Formula & Space group & System & Method & Remark & Result \\
\hline
Rh & - & isolated Cu solute atom & ML-DFT (r2SCAN) & - & dissolution energy from the elemental solute 0.30 eV \\
a-Se$_{86}$Sb$_{14}$ & - & - & ML-r2SCAN+D3 & a learned potential made the glass & formation energy per atom (ΔE$_{f}$) 0.03 eV per atom \\
Ta(110) bonded to rhombohedral oxyfluoride-type YOF(0001) & - & - & ML-r2SCAN+rVV10 with HSE06 band edges & - & Φ$_{Bn}$ 2.40 eV \\
BaGeO$_{3}$ & P2$_{1}$/m, No. 11 & (0 0 1) slab & ML-DFT (r2SCAN) & - & E$_{vac}$ − E$_{VBM}$ 5.53 eV \\
a-Al$_{0.49}$Ta$_{0.28}$Y$_{0.23}$O$_{1.48}$N$_{0.2}$ & - & - & ML-hybrid DFT (HSE06) & a learned potential made the glass & predicted E$_{g}$ (with band tails) 4.33 eV \\
Ba2LaYO5 & P-1 & - & ML-r2SCAN+U and HSE06 & - & static ε$_{r}$ 27.0 \\
GaSnTaO6 & P-1 & - & ML-r2SCAN+rVV10 & - & predicted band-gap energy 3.27 eV \\
Sc$_{7}$Sb$_{2}$Te$_{2}$ & Imm2, No. 44 & (0 1 0) slab & ML-BEEF-vdW, on RPBE's structures & - & O adsorption energy (BEEF-vdW) -3.67 eV \\
Sr7TiCdTc7O24 & C2/m & - & ML-hybrid DFT (HSE06) & - & predicted band-gap energy 2.27 eV \\
Mn$_{2}$Te$_{4}$InGa & P4/mmm, No. 123 & (1 0 0) slab & ML-DFT (r2SCAN) & - & surface energy per unit area 0.23 J/m² \\
KPrS$_{2}$ & R$\bar{3}$m, No. 166 & (10$\bar{1}$1) slab, from the bulk band edges & ML-hybrid DFT (HSE06) & 4f levels left out & E$_{vac}$ − E$_{VBM}$ 5.22 eV \\
CdSe$_{0.5625}$S$_{0.4375}$/AlAs heterojunction, (001) orientation, at the in-plane lattice constant of GaSb & - & - & ML-HSE06 + SOC & this method failed a lab check & E$_{v}$(CdS$_{0.4375}$Se$_{0.5625}$) - E$_{v}$(AlAs) -0.83 eV \\